Formula & Symmetry & Functional & Spin polarization of the current [%] \\
\hline
Cd$_{3}$Mn$_{2}$Ti$_{20}$S$_{40}$ & Pm & ML-r2SCAN meta-GGA & -33 \\
CoW$_{2}$ & P6$_{3}$/mmc & ML-r2SCAN meta-GGA & -2 \\
Cr$_{8}$B$_{2}$As$_{6}$IrRu$_{3}$ & P1 & ML-r2SCAN meta-GGA & -2 \\
NiCrAl$_{2}$ & P4/mmm & ML-r2SCAN meta-GGA & 8 \\
Au$_{6}$Pt$_{2}$Ag$_{13}$Fe$_{3}$ & P4/mmm & ML-r2SCAN meta-GGA & 40 \\
Fe4RhIr7 & P-1 & ML-r2SCAN meta-GGA & 0 \\
Ga2Mn5Ge4 & C2/m & ML-r2SCAN meta-GGA & 23 \\
Ga$_{4}$Ir$_{5}$V & P4/mmm & ML-r2SCAN meta-GGA & -5 \\
AlNiHf$_{2}$ & P4/mmm & ML-r2SCAN meta-GGA & 0 \\
IrMgCa$_{2}$Ba & P4/mmm & ML-r2SCAN meta-GGA & -3 \\
CaNi4O6 & Cmcm & ML-r2SCAN+U & 100 \\
ZrMo & Pmmn & ML-r2SCAN meta-GGA & 2 \\
CrNb$_{2}$P$_{2}$ & P4/mbm & ML-r2SCAN meta-GGA & -12 \\
VNiI$_{6}$ & C2/m & ML-r2SCAN+U+rVV10 & 94 \\
In$_{2}$CuTe$_{4}$ & Fd$\bar{3}$m & ML-r2SCAN+rVV10 & 0 \\
Mn$_{5}$Te$_{2}$Se$_{6}$ & P$\bar{4}$m2 & ML-r2SCAN meta-GGA & 97 \\